Properties predicted by machine learning for possibly hypothetical materials (not simulated directly)

crystal  symmetry  case  theory  remark  result
Bi7AuSb8S24  P1  -  ML-DFT-HSE06  -  predicted band gap 0.93 eV
cesium lead manganese chloride Cs₂PbMnCl₆  Fm-3m, No. 225  -  ML-r²SCAN+rVV10  -  conduction-band effective mass 0.63 m_0
SrMg2Sb2  P-3m1  -  ML-r²SCAN and r²SCAN+rVV10  -  high-frequency dielectric constant 8.6
P6/mmm NbB2(10-11) on P41212 MgAs4(101)  -  -  ML-r²SCAN+rVV10 with HSE06 band edges  this method failed a lab check  electron Schottky barrier 0.70 eV
Lu-Cu-Nb compound Lu₂CuNb  P4/mmm, No. 123  (110) face  ML-DFT-r2SCAN  -  WF 3.50 eV
Ga₀.₆₈₇₅In₀.₃₁₂₅P/Ge₀.₁₈₇₅Si₀.₈₁₂₅ interface, strained to Si₀.₇₁₈₇₅Ge₀.₂₈₁₂₅ (001)  -  -  ML-HSE06 + SOC  this method failed a lab check  conduction-band offset (Si₀.₈₁₂₅Ge₀.₁₈₇₅ minus In₀.₃₁₂₅Ga₀.₆₈₇₅P) -0.46 eV
hexagonal Tm(10-11)/perovskite YScO₃(100)  -  -  ML-r²SCAN+rVV10 with HSE06 band edges  this method failed a lab check; 4f levels left out  electron Schottky barrier 1.55 eV
Si₃O₄N₂H₂  C2/c, No. 15  -  ML-DD-r²SCANH with spin-orbit coupling  -  predicted band gap 8.89 eV
PaPt2Al  P63/mmc  (10-10) surface  ML-DFT-r2SCAN  -  WF 3.96 eV
B2 TbMg(110)/tetragonal CsAgO(110) junction  -  -  ML-r²SCAN+rVV10  this method failed a lab check  work of separation per unit area 1.75 J m-2
lead arsenide PbAs₃  R-3m, No. 166  (10-14) face  ML-r²SCAN+rVV10  -  WF 4.45 eV
β-AlGaO₃/β-AlGa₀.₇₅In₀.₂₅O₃ interface, strained to β-Al₀.₅In₀.₂₅Ga₁.₂₅O₃ (−201)  -  -  an ML model of a dielectric-dependent hybrid + SOC  this method failed a lab check  conduction-band offset (β-AlIn₀.₂₅Ga₀.₇₅O₃ minus β-AlGaO₃) -0.16 eV